ML estimates for materials that may not exist

When Sr$_4$FeRuO$_8$ (Cmmm, no. 65) is calculated with ML-r2SCAN+U and HSE06, the clamped-ion polarisability is 26 Å³ per formula unit.
We ran ML-HSE on Ra3BaHf4O12 (Cmcm) and found that its clamped-ion polarisability is 37 Å³ per formula unit.
When YSbSe$_3$ (R3m, no. 160) is calculated with ML-r2SCAN and r2SCAN+rVV10, the clamped-ion polarisability is 25 Å³ per formula unit.
When CuZr$_4$O$_9$ (P1, no. 1) is calculated with ML-r2SCAN and PBEsol+U, the clamped-ion polarisability is 24 Å³ per formula unit.
When Nb$_2$OCl$_8$ (P1, no. 1) is calculated with ML-HSE, the clamped-ion polarisability is 30 Å³ per formula unit.
We ran ML-r²SCAN on GaNb$_3$O$_9$ (P2$_1$/c, no. 14) and found that its clamped-ion polarisability is 22 Å³ per formula unit.
When AgAlGeSe$_4$ (I$\bar{4}$, no. 82) is calculated with ML-HSE, the clamped-ion polarisability is 27 Å³ per formula unit.
When Sn(OCN)$_2$ (P$\bar{1}$, no. 2) is calculated with ML-r2SCAN and r2SCAN+rVV10, the clamped-ion polarisability is 12 Å³ per formula unit.
We ran ML-HSE on CuAl$_7$W$_{12}$O$_{48}$ (P1, no. 1) and found that its clamped-ion polarisability is 58 Å³ per formula unit.
We ran ML-r2SCAN+U and HSE06 on Y$_2$PtCoO$_6$ (P2$_1$/c, no. 14) and found that its clamped-ion polarisability is 16 Å³ per formula unit.
We ran ML-HSE on BiSbSeO$_2$ (P1, no. 1) and found that its clamped-ion polarisability is 17 Å³ per formula unit.
We ran ML-HSE on Cs$_2$K$_4$Ge$_3$F$_{18}$ (Cmc2$_1$, no. 36) and found that its clamped-ion polarisability is 24 Å³ per formula unit.
When Be$_3$Cd$_2$Cu$_2$SiTe$_8$ (Pna2$_1$, no. 33) is calculated with ML-HSE, the clamped-ion polarisability is 64 Å³ per formula unit.
We ran ML-HSE on Na$_2$TiCl$_4$ (Pbam, no. 55) and found that its clamped-ion polarisability is 14 Å³ per formula unit.
When BaSr$_3$Gd$_8$Pt$_4$O$_{20}$ (R3, no. 146) is calculated with ML-HSE, the clamped-ion polarisability is 58 Å³ per formula unit.
When YCuTeS (P2$_1$/c, no. 14) is calculated with ML-r²SCAN, the clamped-ion polarisability is 16 Å³ per formula unit.
We ran ML-HSE on BGaO$_2$Se (P4mm, no. 99) and found that its clamped-ion polarisability is 9 Å³ per formula unit.
We ran ML-r2SCAN and r2SCAN+rVV10 on SrCa$_2$AlSbP$_2$ (P$\bar{1}$, no. 2) and found that its clamped-ion polarisability is 32 Å³ per formula unit.
When Na$_2$CaSi$_3$O$_8$ (P$\bar{4}$, no. 81) is calculated with ML-r²SCAN, the clamped-ion polarisability is 15 Å³ per formula unit.
We ran ML-r²SCAN on MgZnSe$_2$ (I$\bar{4}$2d, no. 122) and found that its clamped-ion polarisability is 14 Å³ per formula unit.
We ran ML-HSE on Pt$_3$Zn$_3$WO$_6$(PO$_4$)$_2$ (P321, no. 150) and found that its clamped-ion polarisability is 37 Å³ per formula unit.
When Bi$_2$SeS$_2$ (R$\bar{3}$m, no. 166) is calculated with ML-HSE, the clamped-ion polarisability is 26 Å³ per formula unit.
We ran ML-r2SCAN+U and HSE06 on LiLa$_4$CuO$_8$ (Cmmm, no. 65) and found that its clamped-ion polarisability is 24 Å³ per formula unit.
When C$_8$H$_8$DyNO$_9$ (P$\bar{1}$, no. 2) is calculated with ML-HSE, the clamped-ion polarisability is 24 Å³ per formula unit.
When Ra$_8$Si$_2$Sb$_3$Se$_3$I$_{11}$ (P2$_1$/c, no. 14) is calculated with ML-HSE, the clamped-ion polarisability is 85 Å³ per formula unit.
When RbSi$_3$BP$_4$ (P2$_1$/m, no. 11) is calculated with ML-HSE, the clamped-ion polarisability is 31 Å³ per formula unit.
When Zn$_3$CoFe$_8$O$_{16}$ (R3m, no. 160) is calculated with ML-r2SCAN+U and HSE06, the clamped-ion polarisability is 35 Å³ per formula unit.
When antimony pentoxide (Sb$_2$O$_5$) (Pbam, no. 55) is calculated with ML-HSE, the clamped-ion polarisability is 10 Å³ per formula unit.
When Na$_3$MoO$_3$N (Pmn2$_1$, no. 31) is calculated with ML-r²SCAN, the clamped-ion polarisability is 11 Å³ per formula unit.
When Sr$_6$SSe$_5$ (C2/m, no. 12) is calculated with ML-HSE, the clamped-ion polarisability is 45 Å³ per formula unit.
We ran ML-r²SCAN on YBi$_2$O$_4$I (P4/mmm, no. 123) and found that its clamped-ion polarisability is 22 Å³ per formula unit.
When Ba$_2$Ge$_3$O$_8$ (P3m1, no. 156) is calculated with ML-r²SCAN, the clamped-ion polarisability is 21 Å³ per formula unit.